A fitted model's guesses for materials that may not exist:

NbSi₂ (10-11) [P6₂22] contact on BaNiO₃ (10-10) [P6₃/mmc] by ML-r2SCAN+rVV10 with HSE06 band edges (remark: this method failed a lab check) -> electron barrier height 0.5 eV
In (101) [I4/mmm] contact on AgGaSe₂ (110) [I-42d] by ML-r2SCAN+rVV10 with HSE06 band edges (remark: this method failed a lab check) -> electron barrier height 0.4 eV
R-3m Bi4Se3(0001) on P63/mmc BAlO3(0001) by ML-r2SCAN+rVV10 with HSE06 band edges (remark: this method failed a lab check) -> electron barrier height 2.8 eV
Ir₂P (111) [Fm-3m] contact on CuGaSe₂ (110) [I-42d] by ML-r2SCAN+rVV10 with HSE06 band edges (remark: this method failed a lab check) -> electron barrier height 0.6 eV
Re (10-10) [P6₃/mmc] contact on IrP₃ (100) [Im-3] by ML-r2SCAN+rVV10 with HSE06 band edges (remark: this method failed a lab check) -> electron barrier height 1.1 eV
CuAl (001) [C2/m] contact on ZrSiO₄ (110) [I4₁/amd] by ML-r2SCAN+rVV10 with HSE06 band edges (remark: this method failed a lab check) -> electron barrier height 1.3 eV
Ni₂B (101) [I4/mcm] contact on InBP₂ (001) [P-4m2] [zincblende (100)] by ML-r2SCAN+rVV10 with HSE06 band edges (remark: this method failed a lab check) -> electron barrier height 0.9 eV
Ti₃Al (0001) [P6₃/mmc] contact on BP (100) [F-43m] by ML-r2SCAN+rVV10 with HSE06 band edges (remark: this method failed a lab check) -> electron barrier height 0.9 eV
Sn (101) [I4₁/amd] contact on KHoS₂ (10-14) [R-3m], lattice match 2 by ML-r2SCAN+rVV10 with HSE06 band edges (remark: this method failed a lab check; 4f levels left out) -> electron barrier height 1.1 eV
P63/mmc Ta4AlC3(0001) on Pnma GeSe(100) by ML-r2SCAN+rVV10 with HSE06 band edges (remark: this method failed a lab check) -> electron barrier height 0.2 eV
YSb (100) [Fm-3m] contact on SrF₂ (110) [Fm-3m] by ML-r2SCAN+rVV10 with HSE06 band edges (remark: this method failed a lab check) -> electron barrier height 2.0 eV
ScS (100) [Fm-3m] contact on AlInP₂ (100) [P-4m2] [zincblende (110)] by ML-r2SCAN+rVV10 with HSE06 band edges (remark: this method failed a lab check) -> electron barrier height 1.1 eV